| Formula | Symmetry | System | Theory | Remark | Trap level Et − Ev (0/-1) [eV] |
|---|---|---|---|---|---|
| Ga4SiO8 | #12 | point defect Al_Si | ML-r2SCAN with HSE06 band edges | further charges may be stable | 1.3 |